# Approximate values from a learned model (not simulated directly)

[ML-r2SCAN] S-doped Ta at 900 K: grain boundary segregation free energy = -2.29 eV
[ML-r2SCAN] tetragonal Ge (I4₁/amd, #141), Mn at infinite dilution: solution energy referenced to the solute's elemental chemical potential = 0.51 eV
[an ML model of a dielectric-dependent hybrid + SOC] β-Ga₂O₃–β-AlGa₀.₇₅In₀.₂₅O₃ heterointerface on a (−201) β-Al₁.₂₅Ga₀.₇₅O₃ substrate (remark: this method failed a lab check): valence-band edge of β-Ga₂O₃ above that of β-AlIn₀.₂₅Ga₀.₇₅O₃ = 0.00 eV
[ML-r2SCAN+rVV10] monoclinic Zr₄H₁₄MnN₈O₆ (C2/m, #12) (remark: without LO-TO splitting): highest phonon wavenumber at q = 0 (without LO–TO splitting) = 3621 cm^-1
[ML-HSE06] rhombohedral Ba₂₃Sr₈PdO₃₂ (R3m, #160): predicted bandgap energy = 2.78 eV
[ML-r2SCAN] monoclinic ordered Lu₂Hf₁.₅Zr₁.₅ (P2/m, #10), (110) slab: surface formation energy = 1.49 J/m^2
[ML-r2SCAN] monoclinic Ba₂SrC₄N₂ (P2₁/c, #14), (101) slab: surface formation energy = 0.54 J/m^2
[ML-r2SCAN+rVV10] tetragonal CuInSi₂As₄ (I-4, #82), (100) slab: surface formation energy = 0.96 J/m^2